Machine-learning estimates for real and hypothetical materials (not simulated directly).

[ML-r2SCAN] orthorhombic Rb2Ge2Se5 (Pna21): electronic permittivity by r2SCAN = 4.78
[ML-r2SCAN] film of GdB2 on InAlAs2(110): interface energy = 0.27 J/m²